Rough figures, taken from calculations and perturbed at random

compound  system  theory  remark  result
sapphire (Al2O3)  Si substituting for Al immediately neighbouring substitutional Mg on the Al site  approximate HSE06  -  +1/0 thermodynamic level below the CBM 8.09 eV
wurtzite AlN  C on N's site next to Li on Al's site  approximate HSE06  C_N–Li_Al can rearrange into a lower defect  charge transition level (-2/-3) below the conduction band minimum 2.01 eV